- BiSe$_2$(10$\bar{1}$)/La$_2$O$_2$Se(0001) heterojunction, lattice match 2: ML-r2SCAN+rVV10 with HSE06 band edges valence band offset E$_v$(film) − E$_v$(substrate) 0.07 eV
- NaF(100)/BaAgP(10$\bar{1}$0) heterojunction: ML-r2SCAN+rVV10 with HSE06 band edges valence band offset E$_v$(film) − E$_v$(substrate) -5.79 eV
- RbAu(110)/SiC(111)A [F$\bar{4}$3m] heterojunction, lattice match 4: ML-r2SCAN+rVV10 with HSE06 band edges valence band offset E$_v$(film) − E$_v$(substrate) 0.79 eV
- Pna21 MgGeN2(010) on Pnma SrCaSn(001): ML-r2SCAN+rVV10 with HSE06 band edges valence band offset E$_v$(film) − E$_v$(substrate) -2.67 eV
- KSnAs(10$\bar{1}$0)/CdZnTe$_2$(001) [zincblende (100)] heterojunction: ML-r2SCAN+rVV10 with HSE06 band edges valence band offset E$_v$(film) − E$_v$(substrate) 1.21 eV
- BaTe$_3$(001)/ferroelectric orthorhombic ZrO$_2$(100) heterojunction: ML-r2SCAN+rVV10 with HSE06 band edges valence band offset E$_v$(film) − E$_v$(substrate) 2.31 eV
- monoclinic Ga$_2$O$_3$(100)/InGaAs$_2$(100) [zincblende (110)] heterojunction: ML-r2SCAN+rVV10 with HSE06 band edges valence band offset E$_v$(film) − E$_v$(substrate) -2.90 eV
- BP(111)B/BP(110) heterojunction: ML-r2SCAN+rVV10 with HSE06 band edges valence band offset E$_v$(film) − E$_v$(substrate) -0.08 eV
- P63/mmc K3Sb(10-10) on Pn-3m Cu2O(111), fit 2: ML-r2SCAN+rVV10 with HSE06 band edges valence band offset E$_v$(film) − E$_v$(substrate) 0.65 eV
- GaSe(0001) [P6$_3$/mmc]/rhombohedral Al$_2$O$_3$(0001) heterojunction: ML-r2SCAN+rVV10 with HSE06 band edges valence band offset E$_v$(film) − E$_v$(substrate) 1.68 eV
- SrSiO$_3$(10$\bar{1}$)/rhombohedral GeTe(11$\bar{2}$0) heterojunction: ML-r2SCAN+rVV10 with HSE06 band edges valence band offset E$_v$(film) − E$_v$(substrate) -4.21 eV
- ZnSe(111)B/hexagonal MoTe$_2$(0001) heterojunction: ML-r2SCAN+rVV10 with HSE06 band edges valence band offset E$_v$(film) − E$_v$(substrate) 0.07 eV
- KNdTe$_2$(0001)/CuInS$_2$(101) heterojunction: ML-r2SCAN+rVV10 with HSE06 band edges (remark: 4f levels left out) valence band offset E$_v$(film) − E$_v$(substrate) 1.33 eV
- tetragonal ZrO$_2$(100)/ZnF$_2$(101) heterojunction: ML-r2SCAN+rVV10 with HSE06 band edges valence band offset E$_v$(film) − E$_v$(substrate) 1.45 eV
- Rb$_3$AuO(100)/TiO$_2$(112) [I4$_1$/amd] heterojunction: ML-r2SCAN+rVV10 with HSE06 band edges valence band offset E$_v$(film) − E$_v$(substrate) 2.79 eV
- ZnAl$_2$O$_4$(111)/SrTiO$_3$(100) heterojunction: ML-r2SCAN+rVV10 with HSE06 band edges valence band offset E$_v$(film) − E$_v$(substrate) -0.51 eV
- RbLuO$_2$(0001)/InN(0001)A heterojunction: ML-r2SCAN+rVV10 with HSE06 band edges valence band offset E$_v$(film) − E$_v$(substrate) 0.56 eV
- InAs(110)/MgF$_2$(100) heterojunction: ML-r2SCAN+rVV10 with HSE06 band edges valence band offset E$_v$(film) − E$_v$(substrate) 6.22 eV
- YAlO$_3$(100)/MnTiO$_3$(01$\bar{1}$2) heterojunction: ML-r2SCAN+rVV10 with HSE06 band edges valence band offset E$_v$(film) − E$_v$(substrate) -2.08 eV
- WO$_3$(001)/Ge(111) heterojunction: ML-r2SCAN+rVV10 with HSE06 band edges valence band offset E$_v$(film) − E$_v$(substrate) -2.28 eV
- Zn$_2$SiO$_4$(11$\bar{2}$0)/K$_3$AuO(100) heterojunction: ML-r2SCAN+rVV10 with HSE06 band edges valence band offset E$_v$(film) − E$_v$(substrate) -3.31 eV
- Pnma LaBO3(101) on Fd-3m Si(100): ML-r2SCAN+rVV10 with HSE06 band edges valence band offset E$_v$(film) − E$_v$(substrate) -3.58 eV
- cubic ZnS(110)/CaMoO$_4$(101) heterojunction: ML-r2SCAN+rVV10 with HSE06 band edges valence band offset E$_v$(film) − E$_v$(substrate) 1.86 eV
- BaSe(100)/CaCd$_2$Sb$_2$(0001) heterojunction: ML-r2SCAN+rVV10 with HSE06 band edges valence band offset E$_v$(film) − E$_v$(substrate) -1.90 eV
- Cu$_3$TaSe$_4$(110)/NaI(110) heterojunction: ML-r2SCAN+rVV10 with HSE06 band edges valence band offset E$_v$(film) − E$_v$(substrate) 1.28 eV
- P63/mmc K3P(10-10) on P4/mbm KAlF4(001): ML-r2SCAN+rVV10 with HSE06 band edges valence band offset E$_v$(film) − E$_v$(substrate) 6.53 eV
- LiCl(100)/rhombohedral GeTe(11$\bar{2}$0) heterojunction: ML-r2SCAN+rVV10 with HSE06 band edges valence band offset E$_v$(film) − E$_v$(substrate) -3.18 eV
- R-3m Sb2Te3(0001) on Immm Sr2PdO3(001): ML-r2SCAN+rVV10 with HSE06 band edges valence band offset E$_v$(film) − E$_v$(substrate) 0.41 eV
- Zn$_2$SnO$_4$(010) [spinel (110)]/MgSe(100) heterojunction: ML-r2SCAN+rVV10 with HSE06 band edges valence band offset E$_v$(film) − E$_v$(substrate) -1.66 eV
- LiCl(100)/CuGaS$_2$(101) heterojunction: ML-r2SCAN+rVV10 with HSE06 band edges valence band offset E$_v$(film) − E$_v$(substrate) -2.81 eV
- MgO(100)/Sr$_2$Ta$_2$O$_7$(010) heterojunction: ML-r2SCAN+rVV10 with HSE06 band edges valence band offset E$_v$(film) − E$_v$(substrate) 1.49 eV
- MgAl$_2$Se$_4$(0001)/WS$_2$(0001) heterojunction: ML-r2SCAN+rVV10 with HSE06 band edges valence band offset E$_v$(film) − E$_v$(substrate) 0.07 eV